Surrogate-model predictions

CrO$_{2}$(100)/CrN(100) interface by surrogate r2SCAN+rVV10 (remark: this method failed a lab check: work of separation) -> work of separation per unit area 1.83 J m⁻²
Ni$_{2}$B(211)/AgGaSe$_{2}$(101) interface by surrogate r2SCAN+rVV10 (remark: this method failed a lab check: work of separation) -> work of separation per unit area 1.64 J m⁻²
Co$_{2}$MnGe(100)/Pt$_{3}$Si(110) interface by surrogate r2SCAN+rVV10 -> work of separation per unit area 4.16 J m⁻²
Ti$_{2}$O(10-10)/CuAl$_{2}$(211) interface by surrogate r2SCAN+rVV10 -> work of separation per unit area 3.83 J m⁻²
SrPd$_{2}$(111)/AlN(11-20) interface by surrogate r2SCAN+rVV10 (remark: this method failed a lab check: work of separation) -> work of separation per unit area 1.61 J m⁻²
P-421c Pd4S(110) on P-62m CaP(10-10) by surrogate r2SCAN+rVV10 (remark: this method failed a lab check: work of separation) -> work of separation per unit area 2.77 J m⁻²
VP(10-10)/Mo$_{3}$Ga(100) interface by surrogate r2SCAN+rVV10 -> work of separation per unit area 3.8 J m⁻²
Nb(100)/Ta$_{2}$Ni(101) interface by surrogate r2SCAN+rVV10 -> work of separation per unit area 4.48 J m⁻²